BaV2O6 [C2/m] / ML-HSE06, on the structure from r2SCANh / HSE06 electronic dielectric constant 3.6
KTi₃PbSBr₁₀ [P1̄] / ML-hybrid DFT (HSE06) / ion-clamped dielectric constant 4.3
Sr₅Sc₆O₁₄ [Cmc2₁] / ML-DFT (r2SCAN) / r2SCAN-calculated ε_inf 3.8
YHgAlSe4 [Imma] / ML-DFT (r2SCAN) / r2SCAN-calculated ε_inf 8
B₄WSeO₁₂ [P312] / ML-hybrid DFT (HSE06) / ion-clamped dielectric constant 3.2
CaAg₂F₄ [Amm2] / ML-hybrid DFT (HSE06) / ion-clamped dielectric constant 2.7
TiHf2O6 [P42/mnm] / ML-DFT (r2SCAN) / r2SCAN-calculated ε_inf 5.1
Ba₄SnS₅ [I4/m] / ML-r2SCAN and r2SCAN+rVV10 / ion-clamped dielectric constant 5.7
RbLaSiS₄ [P2₁] / ML-hybrid DFT (HSE06) / ion-clamped dielectric constant 4.1
Cr₁₂O₁₇ [C2] / ML-hybrid DFT (HSE06) / ion-clamped dielectric constant 5.5
GaPO₄ [Cc] / ML-DFT (r2SCAN) / ion-clamped dielectric constant 2.4
AlF₃ [P3̄m1] / ML-DFT (r2SCAN) / r2SCAN-calculated ε_inf 1.9
RbYO2 [P63/mmc] / ML-hybrid DFT (HSE06) / ion-clamped dielectric constant 3.3
YCrTiO6 [Cc] / ML-r2SCAN+U and HSE06 / ion-clamped dielectric constant 5.4
Ba₁₅Sr₅Ti₈P₂₄ [P1̄] / ML-hybrid DFT (HSE06) / ion-clamped dielectric constant 7.9
LaSbO₄ [I4₁/amd] / ML-DFT (r2SCAN) / ion-clamped dielectric constant 3.5
Ba2CuWO6 [I4/mmm] / ML-r2SCAN and HSE06 / ion-clamped dielectric constant 4.6
Eu₃AuO₆ [P1̄] / ML-PBEsol+U / ion-clamped dielectric constant 5.9
HfSi₈N₁₂ [P2₁/m] / ML-DFT (r2SCAN) / ion-clamped dielectric constant 4.5
YGeF₇ [P2₁/m] / ML-DFT (r2SCAN) / ion-clamped dielectric constant 2.2
Ho₂SiO₄S [Pbcm] / ML-r2SCANh / ion-clamped dielectric constant 4.3
Gd₄Lu₄O₁₁ [Pm] / ML-hybrid DFT (HSE06) / ion-clamped dielectric constant 4.8
YNb(PO₄)₂(SO₄) [Cc] / ML-DFT (r2SCAN) / r2SCAN-calculated ε_inf 2.9
InFeF₆ [P622] / ML-hybrid DFT (HSE06) / ion-clamped dielectric constant 2.3
MgSrBeSnSe₄ [I4̄] / ML-DFT (r2SCAN) / r2SCAN-calculated ε_inf 7.5
Sr₃FeP₂ [P6̄2m] / ML-DFT (r2SCAN) / r2SCAN-calculated ε_inf 10
Ba4PtO6 [R-3c] / ML-DFT (r2SCAN) / ion-clamped dielectric constant 4.6
Sc₇Ga(AsO₄)₈ [C2/m] / ML-hybrid DFT (HSE06) / ion-clamped dielectric constant 3.4
Sr2CrGeO6 [I4mm] / ML-hybrid DFT (HSE06) / ion-clamped dielectric constant 4.9
Ca₄Nb₆O₁₉ [I23] / ML-DFT (r2SCAN) / r2SCAN-calculated ε_inf 4.5
CaLa2Mn6O12 [Fddd] / ML-HSE06, on the structure from r2SCANh / HSE06 electronic dielectric constant 5.6
Sc₂NbSi₂SbO₁₂ [P1] / ML-hybrid DFT (HSE06) / ion-clamped dielectric constant 3.8